Estimates from a network trained on simulations for possibly hypothetical materials:

ML-r²SCAN with HSE06 band edges gives VAu2 on InAlP2(110) (remark: this method failed a lab check) a Schottky barrier height for electrons of 1.21 eV.